Estimated by a model fitted to DFT

{"compound": "hexagonal La2O3", "system": "C-Fe pair (C_{La}–Fe_{i})", "method": "surrogate DFT-HSE06", "Eb ((C_{La}-Fe_{i})^- from C_{La}^- + Fe_{i}^0, positive means attraction) [eV]": 2.03}
{"compound": "Si", "system": "Mg-Cu pair (Mg_{Si}–Cu_{i})", "method": "ML-DFT-HSE06", "Eb (Fermi energy at the conduction band edge, positive means attraction) [eV]": 1.17}
{"compound": "4H-SiC", "space_group": "P63mc", "system": "Ga on C's site next to P on C's site", "method": "ML-estimated DFT-HSE06", "Eb (Fermi energy at the conduction band edge, positive means attraction) [eV]": 0.33}
{"compound": "HfZrO4", "space_group": "Pc", "system": "Sc on Zr's site next to Si on Zr's site, an ordered alloy", "method": "ML-estimated DFT-HSE06", "Eb (neutral defects, positive means attraction) [eV]": 0.59}
{"compound": "alpha-Al2O3", "system": "N-Sn pair (N_{O}–Sn_{Al})", "method": "surrogate DFT-HSE06", "Eb ((N_{O}-Sn_{Al})^2- from N_{O}^- + Sn_{Al}^-, positive means attraction) [eV]": -0.38}
{"compound": "tetragonal rutile SnO2", "system": "Ga-Ta pair (Ga_{O}–Ta_{Sn})", "method": "estimated DFT-HSE06", "Eb ((Ga_{O}-Ta_{Sn})^+ from Ga_{O}^0 + Ta_{Sn}^+, positive means attraction) [eV]": 0.43}
{"compound": "β-Ga2O3", "system": "Fe-Ni pair (Fe_{Ga}–Ni_{i})", "method": "estimated DFT-HSE06", "Eb ((Fe_{Ga}-Ni_{i})^2+ from Fe_{Ga}^0 + Ni_{i}^2+, positive means attraction) [eV]": 0.06}
{"compound": "α-quartz SiO2", "space_group": "P3221", "system": "C-Li pair (C_{O}–Li_{i})", "method": "ML-DFT-HSE06", "Eb ((C_{O}-Li_{i})^3+ from C_{O}^2+ + Li_{i}^+, positive means attraction) [eV]": -1.64}
{"compound": "beta-Si3N4", "system": "Ta-vacancy pair (Ta_{Si}–V_{N})", "method": "ML-DFT-HSE06", "Eb ((Ta_{Si}-V_{N})^- from Ta_{Si}^0 + V_{N}^-, positive means attraction) [eV]": 3.29}
{"compound": "c-BN", "system": "Zr-Ni pair (Zr_{B}–Ni_{i})", "method": "ML-predicted DFT-HSE06", "Eb ((Zr_{B}-Ni_{i})^0 from Zr_{B}^0 + Ni_{i}^0, positive means attraction) [eV]": 1.64}
{"compound": "rhombohedral LaAlO3", "space_group": "R-3c", "system": "Ca on Al's site next to Cl on O's site", "method": "ML-DFT-HSE06", "Eb ((Ca_{Al}-Cl_{O})^2+ from Ca_{Al}^+ + Cl_{O}^+, positive means attraction) [eV]": 0.42}
{"compound": "Ge", "system": "Si-Co pair (Si_{Ge}–Co_{i})", "method": "ML-estimated DFT-HSE06", "Eb ((Si_{Ge}-Co_{i})^+ from Si_{Ge}^0 + Co_{i}^+, positive means attraction) [eV]": 0.04}
{"compound": "monoclinic HfO2", "space_group": "P21/c", "system": "Na-Ta pair (Na_{Hf}–Ta_{Hf})", "method": "estimated DFT-HSE06", "Eb (Fermi energy at the conduction band edge, positive means attraction) [eV]": -0.3}
{"compound": "GaP", "system": "Ge-S pair (Ge_{Ga}–S_{P})", "method": "ML-DFT-HSE06", "Eb ((Ge_{Ga}-S_{P})^2+ from Ge_{Ga}^+ + S_{P}^+, positive means attraction) [eV]": -0.63}
{"compound": "InGaZnO4", "space_group": "P2/m", "system": "Li-H pair (Li_{In}–H_{i}), an ordered alloy", "method": "surrogate DFT-HSE06", "Eb (neutral defects, positive means attraction) [eV]": 3.45}
{"compound": "zinc-blende SiGe", "space_group": "F-43m", "system": "B on Ge's site next to Nb on Si's site, an ordered alloy", "method": "surrogate DFT-HSE06", "Eb ((B_{Ge}-Nb_{Si})^- from B_{Ge}^- + Nb_{Si}^0, positive means attraction) [eV]": 0.18}
{"compound": "bixbyite In2O3", "space_group": "Ia-3", "system": "C on O's site next to a vacancy of In", "method": "ML-estimated DFT-HSE06", "Eb ((C_{O}-V_{In})^5+ from C_{O}^5+ + V_{In}^0, positive means attraction) [eV]": 5.61}
{"compound": "wurtzite ZnO", "system": "pair made of a Mg atom occupying a Zn lattice site and a B atom occupying a Zn lattice site", "method": "ML-DFT-HSE06", "Eb (neutral defects, positive means attraction) [eV]": 0.04}
{"compound": "molybdenite (MoS2)", "space_group": "P63/mmc", "system": "Mg-N pair (Mg_{Mo}–N_{S})", "method": "ML-DFT-HSE06", "Eb (neutral defects, positive means attraction) [eV]": 0.7}
{"compound": "GaAs", "system": "Se-N pair (Se_{As}–N_{i})", "method": "ML-estimated DFT-HSE06", "Eb ((Se_{As}-N_{i})^0 from Se_{As}^+ + N_{i}^-, positive means attraction) [eV]": 0.69}
{"compound": "cubic BAs", "space_group": "F-43m", "system": "Lu on B's site next to Mo on B's site", "method": "surrogate DFT-HSE06", "Eb (Fermi energy at the conduction band edge, positive means attraction) [eV]": 0.2}
{"compound": "GaN", "system": "W-Cr pair (W_{Ga}–Cr_{i})", "method": "ML-estimated DFT-HSE06", "Eb ((W_{Ga}-Cr_{i})^3+ from W_{Ga}^2+ + Cr_{i}^+, positive means attraction) [eV]": -0.3}
{"compound": "ZnTe", "system": "Sr-Cu pair (Sr_{Zn}–Cu_{i})", "method": "ML-DFT-HSE06", "Eb (Fermi energy at mid-gap, positive means attraction) [eV]": 0.2}
{"compound": "cubic diamond (C)", "system": "N-Na pair (N_{C}–Na_{i})", "method": "estimated DFT-HSE06", "Eb ((N_{C}-Na_{i})^+ from N_{C}^0 + Na_{i}^+, positive means attraction) [eV]": 0.83}